Sr2Cu4InAl3 [P-4m2] was studied in ML-r2SCAN, where its interband ε2 (1 eV) equals 31.2.
Ta2Co2AgGe [P-4m2] was studied in ML-r2SCAN, where its net magnetic moment equals 0.001 μB per atom.
Within ML-r2SCAN, ReCo2Pt [I-4m2] is found to have a mean interband ε2 from 800 to 2500 nm of 45.4.
Within ML-r2SCAN shifted to the HSE06 gap, KGaTi2O6 [C2/c] is found to have a refractive index at 589 nm of 1.91.
F_S in SrSc2S4 [Pnma] (defect formation energy minimized over growth conditions) was studied in ML-r2SCAN with HSE06 band edges (remark: further charges may be stable), where its formation energy with Fermi level at valence band top (charge +1) equals -1.10 eV.
Within ML-r2SCAN, YFe3Co4P2C [Pmmm] is found to have a reflectance (550 nm) of 52.1 %.
Ba5Cd2P4O2 [C2/m] was studied in ML-r2SCAN+rVV10 shifted to the HSE06 gap, where its refractive index at 589 nm equals 3.23.
Within ML-HSE06, Zn2Bi2Al2As4SeS [P3m1] is found to have a density of 5.46 g/cm³.
In2TeO6 [Pnnm] was studied in ML-r2SCAN, where its electron polaron mass equals 0.363 m_e.
Within ML-r2SCAN, Ir5MgLu4 [C2] is found to have a lowest plasmon of 14.0 eV.
TlHgAs2P2S11 [C2/c] was studied in ML-r2SCAN+rVV10 shifted to the HSE06 gap, where its refractive index at 589 nm (along c) equals 2.71.
CuMn(PO4)2 [P-3] (evaluated at temperature T = 300 K) was studied in ML-r2SCAN+U, where its isochoric heat capacity equals 2.45 MJ/(m³ K).